# Neural-network predictions for possibly hypothetical materials

C$_{8}$H$_{18}$N$_{2}$S (space group No. 2); ML-r2SCAN+SOC; r2SCAN+SOC band gap: 3.90 eV
CsH (space group No. 63); ML-r2SCAN+SOC; r2SCAN+SOC band gap: 2.80 eV
KHgC$_{2}$N$_{2}$Cl (space group No. 63); ML-r2SCAN+SOC; r2SCAN+SOC band gap: 3.37 eV
VCsH$_{2}$Cl$_{8}$ (space group No. 2); ML-r2SCAN+SOC; r2SCAN+SOC band gap: 1.04 eV